Surrogate-model predictions

Ni3S2(10-11)/trigonal Si3N4(10-10) junction by ML-r2SCAN+rVV10 (remark: this method failed a lab check: work of separation) => ideal work of separation 1.33 J/m2
CaPtF6(01-12)/LaOF(100) junction by ML-r2SCAN+rVV10 => ideal work of separation 0.69 J/m2
SrHCl(001)/SrTiO3(110) junction by ML-r2SCAN+rVV10 => ideal work of separation 0.33 J/m2
I41/amd WB(001) on Pnma PbCl2(100) by ML-r2SCAN+rVV10 (remark: this method failed a lab check: work of separation) => ideal work of separation 1.12 J/m2
RuSi(110)/Ca2SnO4(101) junction by ML-r2SCAN+rVV10 => ideal work of separation 1.83 J/m2
Pm-3m ScAl3(110) on P21/m ZrS3(001) by ML-r2SCAN+rVV10 (remark: this method failed a lab check: work of separation) => ideal work of separation 1.77 J/m2
R-3m Ti5Al2C3(0001) on Cmcm ZrSi(010) by ML-r2SCAN+rVV10 => ideal work of separation 4.12 J/m2
Pnnm CuSe2(010) on P-43m Cu3VS4(100) by ML-r2SCAN+rVV10 (remark: this method failed a lab check: work of separation) => ideal work of separation 0.65 J/m2
Cr3Si(110)/ScPdSb(110) junction by ML-r2SCAN+rVV10 (remark: this method failed a lab check: work of separation) => ideal work of separation 3.28 J/m2
ZrS(001)/K2PtS2(001) junction by ML-r2SCAN+rVV10 (remark: this method failed a lab check: work of separation) => ideal work of separation 0.28 J/m2
LaCd(100)/ZnSe(100) junction by ML-r2SCAN+rVV10 (remark: this method failed a lab check: work of separation) => ideal work of separation 2.63 J/m2
Cu3Sn(001)/Ca3WO6(001) junction by ML-r2SCAN+rVV10 (remark: this method failed a lab check: work of separation) => ideal work of separation 0.92 J/m2
AlSb(111)A/GeSb2Te4(0001) junction by ML-r2SCAN+rVV10 => ideal work of separation 0.49 J/m2
Ti2C(111)/Cr2AlC(0001) junction by ML-r2SCAN+rVV10 => ideal work of separation 5.48 J/m2
I4/mcm Zr2Si(101) on Fm-3m Rh(111) by ML-r2SCAN+rVV10 => ideal work of separation 4.84 J/m2
Imm2 Cu2SnTe3(101) on P63/mmc Cr2AlC(0001) by ML-r2SCAN+rVV10 => ideal work of separation 2.8 J/m2